These calculated values have been blurred a little, so none is exact.

In the case of HfSeS on Mo0.25W0.75Te2 (remark: unreliable, as it has next to no gap; this method failed a lab check: barrier for holes), the hole barrier from the lower sheet into the upper from approximate r²SCAN+rVV10 with HSE06 band edges is about 0.98 eV.
For 1L-GeI2/1L-HfS3 (remark: this method failed a lab check: barrier for holes), we find the approximate r²SCAN+rVV10 with HSE06 band edges hole barrier from the lower sheet into the upper to be about -0.07 eV.
In the case of LaOBr on LaOI (remark: this method failed a lab check: barrier for holes), the hole barrier from the lower sheet into the upper from approximate r²SCAN+rVV10 with HSE06 band edges is about 0.63 eV.
[approximate r²SCAN+rVV10 with HSE06 band edges] The hole barrier from the lower sheet into the upper for 1L-WTeSe/1L-ZrSeS (remark: this method failed a lab check: barrier for holes) is about -1.21 eV.
Based on approximate r²SCAN+rVV10 with HSE06 band edges, the hole barrier from the lower sheet into the upper for 1L-antimonene/1L-HfS2 (remark: unreliable, as it has next to no gap; this method failed a lab check: barrier for holes) is estimated at -1.7 eV.
The table lists the approximate r²SCAN+rVV10 with HSE06 band edges hole barrier from the lower sheet into the upper for 1L-HfNBr/1L-BiTeCl (remark: this method failed a lab check: barrier for holes) as about -0.11 eV.
